* Ni₃ZrO₅ (Pc, monoclinic): ML-r²SCAN+U hole effective mass mp* 4.1 mₑ
* BiAlSe3 (Ama2): ML-r²SCAN+rVV10 hole effective mass mp* 1.15 mₑ
* ordered Gd₆Ta₀.₅Nb₀.₅VO₁₄ (P-1, triclinic): ML-r2SCAN hole effective mass mp* 7.5 mₑ
* gadolinium(III) telluride (Gd₂Te₃) (P-31c, trigonal): ML-r²SCAN+rVV10 hole effective mass mp* 0.56 mₑ
* Zn₂Al₂PN₅ (P1, triclinic): ML-r²SCAN+rVV10 hole effective mass mp* 1.43 mₑ
* MgZnS2 (I-42d): ML-r²SCAN, averaged at 300 K, over all directions mean hole effective mass mh* 1.17 mₑ
* CaAgI₃ (R-3, rhombohedral): ML-r2SCAN hole effective mass mp* 2.02 mₑ
* alpha-lithium boron nitride: ML-r2SCAN hole effective mass mp* 1.60 mₑ